Surrogate-model predictions for materials that may not exist.

At the ML-GW (G0W0@HSE06) level, KTlBiF₆ (Cmmm, No. 65) shows an estimated band gap of 5.14 eV.
According to ML-r2SCAN+rVV10, ZnInGaTe₂Se₂ (P1, No. 1) has an estimated band gap of 1.44 eV.
According to ML-r2SCAN+rVV10, amorphous Pb82Ge10Ni8 oxide (remark: a learned potential made the glass) has a density of 7.78 g/cm³.
At the ML-r2SCAN on a learned potential's paths level, rhodium vacancy hopping in RhBiO₃ (P2₁/c, No. 14) (ion charge: 2, path: the easiest) shows a migration barrier of 2.72 eV.